# ML estimates

Task: estimate the ML-r²SCAN+rVV10 result for Ba6P4SnTe (#59).
Answer: effective mass of electrons 0.7 m0

Task: estimate the ML-r²SCAN result for Ba2GaGeN (#11).
Answer: effective mass of electrons 0.5 m0